# Approximate values from a learned model for possibly hypothetical materials

compound	method	remark	n-type barrier height [eV]
TiZn2 in contact with CdTe(110)	ML-r2SCAN with HSE06 band edges	this method failed a lab check	0.06
Nb3Ga2 in contact with AlGaAs2(110)	ML-r2SCAN with HSE06 band edges	this method failed a lab check	0.75
VPd2 on 3C-SiC(001)	ML-r2SCAN with HSE06 band edges	this method failed a lab check	0.63
ZrSi on GaN(0001)	ML-r2SCAN with HSE06 band edges	this method failed a lab check	0.73
Mo3Ga in contact with β-Ga2O3(100)	ML-r2SCAN with HSE06 band edges	this method failed a lab check	0.44
Co2P in contact with 4H-SiC(000-1)	ML-r2SCAN with HSE06 band edges	this method failed a lab check	1.22
Mg2Cu in contact with SiGe(100)	ML-r2SCAN with HSE06 band edges	this method failed a lab check	0.55
Nb3Pb on SiGe(001)	ML-r2SCAN with HSE06 band edges	this method failed a lab check	0.57